| Compound | Functional | Remark | ΔVt [V] |
|---|---|---|---|
| a-SiO₂/(Yb,Ta)Ox/a-HfO₂ (Yb:Ta = 75:25 in the interlayer) | ML-DFT (r2SCAN) | a learned potential made the glass; this method failed a lab check; the HfO2 is largely crystalline | -0.171 |
| a-SiO₂/(W,Ho)Ox/a-HfO₂ (W:Ho = 75:25 in the interlayer) | ML-DFT (r2SCAN) | a learned potential made the glass; this method failed a lab check; the HfO2 is largely crystalline | -0.181 |
| a-SiO₂/(Tl,Ge)Ox/a-HfO₂ (Tl:Ge = 75:25 in the interlayer) | ML-DFT (r2SCAN) | a learned potential made the glass; this method failed a lab check; the HfO2 is largely crystalline | -1.059 |
| a-SiO₂/(Na,Te)Ox/a-HfO₂ (Na:Te = 50:50 in the interlayer) | ML-DFT (r2SCAN) | a learned potential made the glass; this method failed a lab check; the HfO2 is largely crystalline | -1.220 |
| a-SiO₂/BeO_x/a-HfO₂ | ML-DFT (r2SCAN) | a learned potential made the glass; this method failed a lab check; the HfO2 is largely crystalline | 0.054 |
| a-SiO₂/(Li,Po)Ox/a-HfO₂ (Li:Po = 75:25 in the interlayer) | ML-DFT (r2SCAN) | a learned potential made the glass; this method failed a lab check; the HfO2 is largely crystalline | -1.076 |
| a-SiO₂/(Tc,Te)Ox/a-HfO₂ (Tc:Te = 75:25 in the interlayer) | ML-DFT (r2SCAN) | a learned potential made the glass; this method failed a lab check; the HfO2 is largely crystalline | -0.336 |
| a-SiO₂/(Cs,V)Ox/a-HfO₂ (Cs:V = 75:25 in the interlayer) | ML-DFT (r2SCAN) | a learned potential made the glass; this method failed a lab check; the HfO2 is largely crystalline | -1.718 |
| amorphous SiO2/HfO2 with an oxide layer of 75% Gd and 25% Te | ML-DFT (r2SCAN) | a learned potential made the glass; this method failed a lab check; the HfO2 is largely crystalline | -0.466 |
| a-SiO₂/(U,Dy)Ox/a-HfO₂ (U:Dy = 75:25 in the interlayer) | ML-DFT (r2SCAN) | a learned potential made the glass; this method failed a lab check; the HfO2 is largely crystalline | -0.186 |
| a-SiO₂/(W,Ge)Ox/a-HfO₂ (W:Ge = 75:25 in the interlayer) | ML-DFT (r2SCAN) | a learned potential made the glass; this method failed a lab check; the HfO2 is largely crystalline | -0.193 |
| a-SiO₂/(Sc,V)Ox/a-HfO₂ (Sc:V = 75:25 in the interlayer) | ML-DFT (r2SCAN) | a learned potential made the glass; this method failed a lab check; the HfO2 is largely crystalline | -0.151 |